Surrogate-model predictions

Compound	Space group	Case	Method	Result
alpha-GaN	-	C_Ga-K_Ga complex	ML-predicted HSE06	fixed-charge binding energy (q = +1) 1.79 eV
α-quartz SiO2	-	interstitial Cu next to interstitial F	ML-HSE06	reaction energy gain for Cu_i(+1) + F_i(0) → Cu_i–F_i(+1) 1.93 eV
B1 MgO	-	S occupying one O site in the first coordination shell of one Ni atom in an interstitial position	estimated HSE06	binding energy (positive if they attract) (S_O(0) + Ni_i(+1) → S_O–Ni_i(+1)) 0.31 eV
beta-Ga2O3	C2/m	interstitial Li and Li at an interstitial site side by side	ML-HSE06	binding energy for Li_i(+1) + Li_i(+1) → Li_i–Li_i(+2) -0.19 eV
m-HfO2	-	1NN complex of one Cu atom in an interstitial position with substitutional W on the Hf site	ML-HSE06	fixed-charge binding energy for W_Hf(0) + Cu_i(+1) → W_Hf–Cu_i(+1) 0.39 eV
θ-Al2O3	C2/m	S on O's site next to interstitial C	ML-HSE06	reaction energy gain for S_O(0) + C_i(+1) → S_O–C_i(+1) 0.39 eV
anatase TiO2	-	F on O's site next to interstitial Li	surrogate HSE06	binding energy of the complex formed via F_O(+1) + Li_i(+1) → F_O–Li_i(+2) -0.1 eV
InGaZnO4	P2/m	complex of substitutional Sc on the Zn sublattice and a vacant Ga site, an ordered alloy	ML-HSE06	binding energy (positive if they attract) (between neutral defects) 1.81 eV